# Approximate values from a learned model for real and hypothetical materials (not calculations)

rhombohedral Bi6SO12 (space group R-3) | ML-HSE06 | predicted min. direct gap 3.5 eV